Surrogate-model predictions

ML-predicted HSE06 hybrid DFT run on SnO (space group P4/nmm), Br migration by the interstitial mechanism, tetragonal, charge +1 finished: migration barrier = 0.86 eV
ML-predicted HSE06 hybrid DFT run on α-quartz GeO₂ (space group P3₁21, trigonal), complex formed by a hydrogen interstitial defect and carbon replacing oxygen finished: binding energy of the complex (neutral pair from neutral constituents, isolated defects minus complex) = 3.6 eV
ML-estimated HSE06 hybrid DFT run on ZrSiO4 (space group I41/amd), Sb migration by the interstitial mechanism, zircon-type, charge +3 finished: migration barrier = 1.36 eV
surrogate HSE06 hybrid DFT run on w-AlN, complex formed by manganese replacing aluminum and lithium replacing aluminum finished: binding energy of the complex (Li_Al× + Mn_Al•• ⇌ (Li_Al-Mn_Al)••, isolated defects minus complex) = 0.47 eV
ML-predicted HSE06 hybrid DFT run on β-Ga2O3 (space group C2/m), W on Ga's site next to interstitial H (remark: shallow levels aren't counted) finished: transition level ε(3+/2+) measured from the VBM = 2.03 eV
estimated r2SCAN meta-GGA run on bixbyite In₂O₃, germanium interstitial migration, 2+ charge state finished: migration barrier = 1.39 eV
ML-HSE06 hybrid DFT run on 2H-WSe2 (space group P63/mmc), C on Se's site next to Li on W's site (remark: shallow levels aren't counted) finished: transition level ε(0/-) measured from the VBM = 0.53 eV
ML-HSE06 hybrid DFT run on diamond cubic Si (space group Fd-3m), Mo on Si's site next to interstitial Co (remark: shallow levels aren't counted) finished: transition level ε(2+/+) measured from the VBM = 0.25 eV
surrogate HSE06 hybrid DFT run on HfSiO4 (space group I41/amd), In on Hf's site next to interstitial Co (remark: shallow levels aren't counted) finished: transition level ε(2+/+) measured down from the CBM = 5.74 eV
surrogate HSE06 hybrid DFT run on alpha-quartz SiO2 (space group P3221), vacancy of O next to interstitial C (remark: shallow levels aren't counted) finished: transition level ε(3+/2+) measured from the VBM = 0.09 eV
surrogate HSE06 hybrid DFT run on 4H-SiC, complex formed by phosphorus replacing silicon and lithium replacing silicon (remark: shallow levels aren't counted) finished: transition level ε(+/0) measured from the VBM = 0.24 eV
ML-predicted HSE06 hybrid DFT run on HfZrO₄ (space group Pc, monoclinic), complex formed by a hafnium monovacancy and zinc replacing zirconium, ordered alloy phase (remark: shallow levels aren't counted) finished: transition level ε(-/2-) measured from the VBM = 1.5 eV